Calculated results with some random noise added

[approximate r2SCAN] GaN (space group P63mc), +4 state of interstitial Zr atoms, wurtzite (remark: In r2SCAN a form with the displaced host atom further from the guest, or the host further rearranged, lies up to 0.2 eV below the lowest compact form): migration enthalpy (within the (0 0 1) plane) = 1.46 eV
[approximate HSE06] beta-Ga2O3 (space group C2/m), Li on Ga's site next to N on O's site (remark: Li_Ga–N_O(+5) has rearranged away from the named sites; the host may rearrange around Li_Ga–N_O(+5); Li_Ga–N_O(+5) may not be converged): binding energy (positive if they attract) (Fermi level at the host's own trapped hole's level) = 3.51 eV
[approximate HSE06] 4H-SiC, P on Si's site next to interstitial C: location of ε(0/-1) above the valence band edge = 2.48 eV
[approximate HSE06] diamond cubic Si, nearest-neighbour pair of B on the Si sublattice and the Si monovacancy: energy of the 0/-1 transition above the valence band top = 0.91 eV
[approximate HSE06] baddeleyite-type HfO2, Mg on Hf's site next to interstitial H: E_B (neutral) = 5.14 eV
[approximate r2SCAN] BN (space group F-43m), interstitial Sb atom in charge state -1, zinc-blende: long-range migration barrier (in all three dimensions) = 5.78 eV
[approximate HSE06] wurtzite AlN, 1NN complex of O on the N sublattice with a vacancy left by a missing Al atom: +1/0 transition level relative to the CBM (downward) = 4.31 eV